Machine-learning estimates, not calculations

According to ML-estimated hybrid DFT (HSE06), an interstitial Cu atom neighboring an interstitial Fe atom (Cu_i–Fe_i) in diamond cubic elemental silicon (No. 227) has an Eb ((Cu_i–Fe_i)^0 from Cu_i^0 + Fe_i^0, > 0 is attractive) of 0.42 eV. At the estimated hybrid DFT (HSE06) level, F on O's site next to interstitial vanadium (V, which isn't a vacancy) in monoclinic ZrO2 (P21/c) shows an Eb ((F_O–vanadium_i)^- from F_O^0 + vanadium_i^-, > 0 is attractive) of 0.55 eV. At the ML-hybrid DFT (HSE06) level, a substitutional Si impurity at the In site neighboring an interstitial vanadium atom in bixbyite diindium trioxide shows an Eb ((Si_In–vanadium_i)^3+ from Si_In^+ + vanadium_i^2+, > 0 is attractive) of 0.16 eV. According to estimated hybrid DFT (HSE06), N on C's site next to interstitial F in C (Fd-3m) has an Eb ((N_C–F_i)^- from N_C^0 + F_i^-, > 0 is attractive) of 1.06 eV. According to surrogate hybrid DFT (HSE06), a substitutional N impurity at the As site neighboring an interstitial Cl atom (N_As–Cl_i) in cubic boron monoarsenide has an Eb ((N_As–Cl_i)^0 from N_As^0 + Cl_i^0, > 0 is attractive) of 1.56 eV. At the surrogate hybrid DFT (HSE06) level, a substitutional C impurity at the Be site neighboring a substitutional Hf impurity at the Be site (CBe–HfBe) in wurtzite beryllium monoxide (No. 186) shows an Eb (Fermi level at the valence band maximum, > 0 is attractive) of -1.97 eV. According to ML-predicted hybrid DFT (HSE06), Ga on Hf's site next to Mn on Zr's site in HfZrO4 (Pc) (an ordered alloy) has an Eb ((Ga_Hf–Mn_Zr)^2+ from Ga_Hf^0 + Mn_Zr^2+, > 0 is attractive) of 0.55 eV. According to ML-estimated hybrid DFT (HSE06), a substitutional Mo impurity at the Al site neighboring a substitutional Nb impurity at the Al site (MoAl–NbAl) in theta-aluminum(III) oxide (No. 12) has an Eb (neutral pair from neutral constituents, > 0 is attractive) of 0.56 eV. At the estimated hybrid DFT (HSE06) level, Lu on Ga's site next to Mg on Ga's site in wurtzite GaN (P63mc) shows an Eb ((Lu_Ga–Mg_Ga)^0 from Lu_Ga^0 + Mg_Ga^0, > 0 is attractive) of 0.09 eV. According to ML-hybrid DFT (HSE06), a substitutional Nb impurity at the Ga site neighboring a substitutional W impurity at the Ga site (NbGa–WGa) in zincblende gallium monoarsenide (No. 216) has an Eb ((Nb_Ga–W_Ga)^- from Nb_Ga^0 + W_Ga^-, > 0 is attractive) of 0.35 eV. According to ML-estimated hybrid DFT (HSE06), C on O's site next to Mo on Si's site in Si2N2O (Cmc21) has an Eb ((C_O–Mo_Si)^0 from C_O^0 + Mo_Si^0, > 0 is attractive) of 2 eV. At the ML-hybrid DFT (HSE06) level, a substitutional Ca impurity at the Mo site neighboring an interstitial H atom (Ca_Mo–H_i) in 2H-moly disulfide (No. 194) shows an Eb ((Ca_Mo–H_i)^0 from Ca_Mo^- + H_i^+, > 0 is attractive) of 1.14 eV.